Q: What does ML-r2SCAN give for SrZn3In (P21/m, #11)?
A: The elastic stiffness constant C44 is 28.4 GPa.

Task: estimate the ML-r2SCAN result for Ca3Ni4 (R-3, #148).
Answer: elastic stiffness constant C44 25.9 GPa